| Formula | Functional | Remark | Result |
|---|---|---|---|
| junction between AlP₀.₁₂₅Sb₀.₈₇₅ and AlSb, strained to InP (001) | ML-HSE06 + spin-orbit coupling | this method failed a lab check | ΔE_v (AlP₀.₁₂₅Sb₀.₈₇₅ relative to AlSb) -0.13 eV |
| In0.875Ga0.125As/Al0.75Ga0.25Sb on AlSb(001) | ML-HSE06 + spin-orbit coupling | this method failed a lab check | ΔE_v (In₀.₈₇₅Ga₀.₁₂₅As relative to Al₀.₇₅Ga₀.₂₅Sb) -0.16 eV |
| junction between In₀.₁₈₇₅Al₀.₂₅Ga₀.₅₆₂₅As and In₀.₇₅Al₀.₁₈₇₅Ga₀.₀₆₂₅As, strained to InAs₀.₆₈₇₅P₀.₃₁₂₅ (001) | ML-HSE06 + spin-orbit coupling | this method failed a lab check | ΔE_v (In₀.₁₈₇₅Al₀.₂₅Ga₀.₅₆₂₅As relative to In₀.₇₅Al₀.₁₈₇₅Ga₀.₀₆₂₅As) 0.18 eV |
| junction between ZnS₀.₃₁₂₅Se₀.₅₆₂₅Te₀.₁₂₅ and InAs₀.₀₆₂₅P₀.₉₃₇₅, strained to In₀.₃₇₅Al₀.₆₂₅As (001) | ML-HSE06 + spin-orbit coupling | this method failed a lab check | ΔE_v (ZnS₀.₃₁₂₅Se₀.₅₆₂₅Te₀.₁₂₅ relative to InAs₀.₀₆₂₅P₀.₉₃₇₅) -0.23 eV |
| junction between InAs and In₀.₀₆₂₅Ga₀.₉₃₇₅As₀.₁₂₅Sb₀.₈₇₅, strained to InAs (001) | ML-HSE06 + spin-orbit coupling | this method failed a lab check | ΔE_v (InAs relative to In₀.₀₆₂₅Ga₀.₉₃₇₅As₀.₁₂₅Sb₀.₈₇₅) -0.55 eV |
| junction between GaAs₀.₁₈₇₅Sb₀.₈₁₂₅ and AlAs, strained to GaAs (001) | ML-HSE06 + spin-orbit coupling | this method failed a lab check | ΔE_v (GaAs₀.₁₈₇₅Sb₀.₈₁₂₅ relative to AlAs) 1.60 eV |
| AlAs0.125Sb0.875/AlP0.0625Sb0.9375 on GaSb(001) | ML-HSE06 + spin-orbit coupling | this method failed a lab check | ΔE_v (AlAs₀.₁₂₅Sb₀.₈₇₅ relative to AlP₀.₀₆₂₅Sb₀.₉₃₇₅) -0.03 eV |
| junction between Al₀.₆₂₅Ga₀.₃₇₅As₀.₁₂₅P₀.₈₇₅ and In₀.₁₈₇₅Al₀.₈₁₂₅As₀.₂₅P₀.₆₂₅Sb₀.₁₂₅, strained to Al₀.₅Ga₀.₅As₀.₇₅Sb₀.₂₅ (001) | ML-HSE06 + spin-orbit coupling | this method failed a lab check | ΔE_v (Al₀.₆₂₅Ga₀.₃₇₅As₀.₁₂₅P₀.₈₇₅ relative to In₀.₁₈₇₅Al₀.₈₁₂₅As₀.₂₅P₀.₆₂₅Sb₀.₁₂₅) -0.09 eV |
| junction between Hg₀.₅₆₂₅Zn₀.₃₁₂₅Mg₀.₁₂₅Se and In₀.₄₃₇₅Al₀.₃₁₂₅Ga₀.₂₅As₀.₀₆₂₅Sb₀.₉₃₇₅, strained to In₀.₇₅Al₀.₂₅P₀.₉₃₇₅Sb₀.₀₆₂₅ (110) | ML-HSE06 + spin-orbit coupling | this method failed a lab check | ΔE_v (Hg₀.₅₆₂₅Zn₀.₃₁₂₅Mg₀.₁₂₅Se relative to In₀.₄₃₇₅Al₀.₃₁₂₅Ga₀.₂₅As₀.₀₆₂₅Sb₀.₉₃₇₅) -1.32 eV |
| Al0.9375Ga0.0625P/ZnSe0.75Te0.25 on InP(001) | ML-HSE06 + spin-orbit coupling | this method failed a lab check | ΔE_v (Al₀.₉₃₇₅Ga₀.₀₆₂₅P relative to ZnSe₀.₇₅Te₀.₂₅) -0.09 eV |
| In0.4375Al0.25Ga0.3125As0.5P0.5/In0.3125Al0.6875As on GaAs(110) | ML-HSE06 + spin-orbit coupling | this method failed a lab check | ΔE_v (In₀.₄₃₇₅Al₀.₂₅Ga₀.₃₁₂₅As₀.₅P₀.₅ relative to In₀.₃₁₂₅Al₀.₆₈₇₅As) -0.07 eV |
| junction between Al₀.₉₃₇₅Ga₀.₀₆₂₅As₀.₇₅Sb₀.₂₅ and In₀.₅₆₂₅Ga₀.₄₃₇₅P₀.₃₇₅Sb₀.₆₂₅, strained to GaAs (001) | ML-HSE06 + spin-orbit coupling | this method failed a lab check | ΔE_v (Al₀.₉₃₇₅Ga₀.₀₆₂₅As₀.₇₅Sb₀.₂₅ relative to In₀.₅₆₂₅Ga₀.₄₃₇₅P₀.₃₇₅Sb₀.₆₂₅) -0.92 eV |
| junction between In₀.₁₂₅Ga₀.₈₇₅As and Al₀.₈₇₅Ga₀.₁₂₅As, strained to AlAs (001) | ML-HSE06 + spin-orbit coupling | this method failed a lab check | ΔE_v (In₀.₁₂₅Ga₀.₈₇₅As relative to Al₀.₈₇₅Ga₀.₁₂₅As) 0.56 eV |
| junction between GaAs₀.₂₅Sb₀.₇₅ and GaAs₀.₅Sb₀.₅, strained to InP (001) | ML-HSE06 + spin-orbit coupling | this method failed a lab check | ΔE_v (GaAs₀.₂₅Sb₀.₇₅ relative to GaAs₀.₅Sb₀.₅) 0.25 eV |
| junction between Al₀.₀₆₂₅Ga₀.₉₃₇₅As₀.₃₇₅P₀.₆₂₅ and In₀.₁₈₇₅Al₀.₁₂₅Ga₀.₆₈₇₅As₀.₈₁₂₅P₀.₁₈₇₅, strained to GaAs (001) | ML-HSE06 + spin-orbit coupling | this method failed a lab check | ΔE_v (Al₀.₀₆₂₅Ga₀.₉₃₇₅As₀.₃₇₅P₀.₆₂₅ relative to In₀.₁₈₇₅Al₀.₁₂₅Ga₀.₆₈₇₅As₀.₈₁₂₅P₀.₁₈₇₅) -0.11 eV |
| junction between In₀.₁₂₅Al₀.₄₃₇₅Ga₀.₄₃₇₅N and AlN, strained to GaN (0001) | ML-HSE06 + spin-orbit coupling | this method failed a lab check | ΔE_v (In₀.₁₂₅Al₀.₄₃₇₅Ga₀.₄₃₇₅N relative to AlN) 0.36 eV |
| junction between Al₀.₇₅Ga₀.₂₅As₀.₃₇₅P₀.₄₃₇₅Sb₀.₁₈₇₅ and In₀.₂₅Al₀.₇₅As₀.₉₃₇₅P₀.₀₆₂₅, strained to In₀.₀₃Al₀.₉₇P (110) | ML-HSE06 + spin-orbit coupling | this method failed a lab check | ΔE_v (Al₀.₇₅Ga₀.₂₅As₀.₃₇₅P₀.₄₃₇₅Sb₀.₁₈₇₅ relative to In₀.₂₅Al₀.₇₅As₀.₉₃₇₅P₀.₀₆₂₅) 0.06 eV |
| junction between GaAs₀.₅Sb₀.₅ and Hg₀.₁₈₇₅Zn₀.₁₈₇₅Mg₀.₆₂₅S, strained to GaAs (110) | ML-HSE06 + spin-orbit coupling | this method failed a lab check | ΔE_v (GaAs₀.₅Sb₀.₅ relative to Hg₀.₁₈₇₅Zn₀.₁₈₇₅Mg₀.₆₂₅S) 2.41 eV |
| junction between Hg₀.₂₅Zn₀.₇₅Se₀.₉₃₇₅Te₀.₀₆₂₅ and AlAs₀.₁₂₅Sb₀.₈₇₅, strained to InAs (001) | ML-HSE06 + spin-orbit coupling | this method failed a lab check | ΔE_v (Hg₀.₂₅Zn₀.₇₅Se₀.₉₃₇₅Te₀.₀₆₂₅ relative to AlAs₀.₁₂₅Sb₀.₈₇₅) -0.57 eV |
| junction between Al₀.₆₈₇₅Ga₀.₃₁₂₅Sb and InAs₀.₉₃₇₅Sb₀.₀₆₂₅, strained to InAs (001) | ML-HSE06 + spin-orbit coupling | this method failed a lab check | ΔE_v (Al₀.₆₈₇₅Ga₀.₃₁₂₅Sb relative to InAs₀.₉₃₇₅Sb₀.₀₆₂₅) 0.27 eV |
| junction between Si₀.₅₃₁₂₅Ge₀.₄₆₈₇₅ and Si₀.₁₅₆₂₅Ge₀.₈₄₃₇₅, strained to Si (001) | ML-HSE06 + spin-orbit coupling | this method failed a lab check | ΔE_v (Si₀.₅₃₁₂₅Ge₀.₄₆₈₇₅ relative to Si₀.₁₅₆₂₅Ge₀.₈₄₃₇₅) -0.40 eV |
| junction between Ge₀.₈₇₅Sn₀.₁₂₅ and Si₀.₁₅₆₂₅Ge₀.₈₄₃₇₅, strained to Si (001) | ML-HSE06 + spin-orbit coupling | this method failed a lab check | ΔE_v (Ge₀.₈₇₅Sn₀.₁₂₅ relative to Si₀.₁₅₆₂₅Ge₀.₈₄₃₇₅) 0.43 eV |
| junction between Ge₀.₈₇₅Sn₀.₁₂₅ and Si₀.₉₆₈₇₅Ge₀.₀₃₁₂₅, strained to Si₀.₃₁₂₅Ge₀.₆₈₇₅ (110) | ML-HSE06 + spin-orbit coupling | this method failed a lab check | ΔE_v (Ge₀.₈₇₅Sn₀.₁₂₅ relative to Si₀.₉₆₈₇₅Ge₀.₀₃₁₂₅) 0.98 eV |
| In0.375Ga0.625P0.5Sb0.5/In0.1875Ga0.8125As0.375Sb0.625 on GaAs(110) | ML-HSE06 + spin-orbit coupling | this method failed a lab check | ΔE_v (In₀.₃₇₅Ga₀.₆₂₅P₀.₅Sb₀.₅ relative to In₀.₁₈₇₅Ga₀.₈₁₂₅As₀.₃₇₅Sb₀.₆₂₅) -0.31 eV |
| In0.625Al0.25Ga0.125As0.3125P0.6875/GaAs0.5P0.5 on GaAs(001) | ML-HSE06 + spin-orbit coupling | this method failed a lab check | ΔE_v (In₀.₆₂₅Al₀.₂₅Ga₀.₁₂₅As₀.₃₁₂₅P₀.₆₈₇₅ relative to GaAs₀.₅P₀.₅) -0.18 eV |
| AlAs/Al0.75Ga0.25As0.6875Sb0.3125 on GaAs(001) | ML-HSE06 + spin-orbit coupling | this method failed a lab check | ΔE_v (AlAs relative to Al₀.₇₅Ga₀.₂₅As₀.₆₈₇₅Sb₀.₃₁₂₅) -0.75 eV |
| junction between In₀.₃₁₂₅Al₀.₆₈₇₅As₀.₁₈₇₅Sb₀.₈₁₂₅ and In₀.₂₅Al₀.₁₈₇₅Ga₀.₅₆₂₅As₀.₈₇₅Sb₀.₁₂₅, strained to InAs₀.₉₃₇₅Sb₀.₀₆₂₅ (110) | ML-HSE06 + spin-orbit coupling | this method failed a lab check | ΔE_v (In₀.₃₁₂₅Al₀.₆₈₇₅As₀.₁₈₇₅Sb₀.₈₁₂₅ relative to In₀.₂₅Al₀.₁₈₇₅Ga₀.₅₆₂₅As₀.₈₇₅Sb₀.₁₂₅) 0.08 eV |
| Al0.5625Ga0.4375As0.1875Sb0.8125/GaSb on InP(001) | ML-HSE06 + spin-orbit coupling | this method failed a lab check | ΔE_v (Al₀.₅₆₂₅Ga₀.₄₃₇₅As₀.₁₈₇₅Sb₀.₈₁₂₅ relative to GaSb) -0.40 eV |
| Ge/In0.1875Al0.3125Ga0.5As0.8125Sb0.1875 on Ge(110) | ML-HSE06 + spin-orbit coupling | this method failed a lab check | ΔE_v (Ge relative to In₀.₁₈₇₅Al₀.₃₁₂₅Ga₀.₅As₀.₈₁₂₅Sb₀.₁₈₇₅) 0.36 eV |
| junction between Al₀.₆₈₇₅Ga₀.₃₁₂₅Sb and MgSe₀.₂₅Te₀.₇₅, strained to AlAs₀.₅Sb₀.₅ (110) | ML-HSE06 + spin-orbit coupling | this method failed a lab check | ΔE_v (Al₀.₆₈₇₅Ga₀.₃₁₂₅Sb relative to MgSe₀.₂₅Te₀.₇₅) 1.43 eV |
| In0.1875Ga0.8125As/Hg0.4375Cd0.125Mg0.4375Se on Al0.9375Ga0.0625Sb(001) | ML-HSE06 + spin-orbit coupling | this method failed a lab check | ΔE_v (In₀.₁₈₇₅Ga₀.₈₁₂₅As relative to Hg₀.₄₃₇₅Cd₀.₁₂₅Mg₀.₄₃₇₅Se) 0.98 eV |
| InP/GaAs0.5625Sb0.4375 on In0.5625Al0.4375As(001) | ML-HSE06 + spin-orbit coupling | this method failed a lab check | ΔE_v (InP relative to GaAs₀.₅₆₂₅Sb₀.₄₃₇₅) -0.78 eV |